Estimates, from a fitted model

Columns: ML-estimated formation enthalpy [eV/at.]; ML-estimated melting point T_m [kelvins]; ML-estimated characteristic Debye temperature [K]; ML-estimated bulk modulus [GPa]
TaSbI5Cl5: -0.77 508 110 10.3
Cu2SiO4: -1.8 1477 480 96
La₅Ni₂₄: -0.27 1608 350 132
LaFe₃Si₅B₆: -0.42 1789 700 173
CsAuBr₄: -0.9 566 97 10.7
FeH₃: 0.08 793 730 107
Sn₂Cr₃Pt₄: -0.41 1487 220 157
Mg2Fe: 0.03 1050 390 61
Ba3Ti2O7: -3.4 1795 370 104
Sr3W2O9: -2.9 1749 350 96
C₂As₃: 0.62 686 210 21.0
CsTlO2: -1.1 1235 210 74
LiScCl₄: -2.3 778 250 18.8
MgLi₆SeO₇: -2.1 1322 640 82
Si17Yb2 (R-3m): -0.17 1300 460 94
Ni19Ir12: 0.01 1770 400 256
B2Te3 (Im-3m): 0.12 809 170 18.8
Ge₄In: 0.05 626 250 62
BeFe₂O₄: -2.1 1678 660 194
SeCl₂F₄: -1.1 205 150 8.0
SrIn₃: -0.40 1018 190 39.0
LaAsH₂: -0.9 1247 340 59
Zr4Pt2O: -1.5 1994 200 181
Fe₅B₃: -0.27 1833 640 230
MgH₂Br₂O: -1.5 599 240 20.9
NiBrO: -0.8 1135 260 44.3
La₂Yb: -0.05 1091 130 21.5
Sr₃N₂: -0.70 1527 290 61
LaDy₃H₁₂: -0.62 1338 420 78
InIO: -1.3 1173 180 32.6
Nb₄As₁₁: -0.47 1572 410 125
YPd2: -0.8 1781 270 127